crystal; space group; functional; remark; result
Sc2MnIr3Si4; P-4m2; ML-r²SCAN; -; shear modulus 48.1 GPa
cubic CsBr (110)/enargite Cu3AsS4 (110) interface; -; ML-r2SCAN+rVV10 with HSE06 band edges; -; valence offset (film less substrate) -1.50 eV
monoclinic La2Ti5O13; No. 5; ML-r²SCAN; without LO-TO splitting; top optical phonon 835 cm⁻¹
silicon-arsenic-selenium glass (7 at.% Si, 22 at.% As and 71 at.% Se); -; an ML model of a learned potential; -; density 3.96 g/cm³